Neural-network predictions for known or invented materials.

Q: What does ML-r2SCAN give for Zr3AsAl3Si2 in P-62m?
A: The imaginary part of the dielectric constant due to interband transitions at 1 eV is 30.

Q: What does ML-r2SCAN give for HfGe in #62?
A: The imaginary part of the dielectric constant due to interband transitions at 1 eV is 40.